Surrogate-model predictions (not first-principles results)

| Crystal | Symmetry | Method | ⟨mh*⟩ [m_e] |
|---|---|---|---|
| Mg2Ge2As3Sb | C2 | ML-r2SCAN, averaged at 300 K, over all directions | 0.36 |